Learned estimates of DFT results for materials that may not exist (not first-principles results):

TiNi3 intermetallic [P63/mmc], diffusion of interstitial Ni, path: the easiest by ML-r²SCAN on a learned potential's paths -> migration barrier 0.33 eV
Cs3CdGe2Br9 [P21] by ML-HSE06 -> predicted band gap 2.26 eV
SiO2/HfO2 (amorphous, oxide dipole layer with B/Nb = 75/25) by ML-r²SCAN (remark: a learned potential made the glass; this method failed a lab check; the HfO2 is largely crystalline) -> threshold shift -0.137 V
amorphous Co41Mg35Al24 oxide by ML-r²SCAN (remark: a learned potential made the glass) -> predicted gap with tail states 2.92 eV